Note: every value here is a machine-learned estimate of the named method's result; none was calculated or measured. Some random noise has been added.

For reference, the ML-estimated HSE06 hybrid DFT incremental binding energy (separate cluster and interstitial minus the combined complex, all neutral) for a cluster of three Sn substituted next to a vacancy in diamond cubic Si (Fd-3m, No. 227) after capturing a single F interstitial is about 2.75 eV.
With ML-estimated HSE06 hybrid DFT, the total complex binding energy (summed formation energies of the neutral constituents minus that of the neutral cluster) for a vacant site bordered by one S and two P in substitutional positions in Si is about 6.29 eV.
If you need the binding energy (positive if they attract) (between neutral defects) for a Pd–As defect pair (PdGe–AsSi) in zinc-blende SiGe (ordered mixed crystal), ML-estimated HSE06 hybrid DFT gives 2.1 eV.
With ML-estimated HSE06 hybrid DFT, the E_bind (positive if bound) for neutral pair from neutral constituents for the tungsten–arsenic complex (W_Ge–As_Ge) in zinc-blende Si0.5Ge0.5 (compositionally ordered alloy) is about 1.0 eV.
The value we adopt for the ML-estimated HSE06 hybrid DFT pair binding energy for neutral pair from neutral constituents (positive means attraction) of the Cl_Si–Zrᵢ complex in silicon is 2.71 eV.
The ML-estimated HSE06 hybrid DFT binding energy (positive if they attract) (between neutral defects) for a Ru–F defect pair (Ru_Si–F_i) in zinc-blende SiGe (chemically ordered alloy) is 1.0 eV.
Note on the complex formed when interstitial Cu joins a complex of one vacancy and two Si on adjoining lattice sites in diamond-cubic Ge (Fd-3m): interstitial binding energy (relative to the existing neutral cluster and a distant neutral interstitial, positive if bound) with ML-estimated HSE06 hybrid DFT is 3.72 eV.
Our ML-estimated HSE06 hybrid DFT estimate of the binding energy (positive if they attract) (between neutral defects) for As on Ge's site next to Cl on Ge's site in diamond-cubic Ge (Fd-3m) is 1.0 eV.
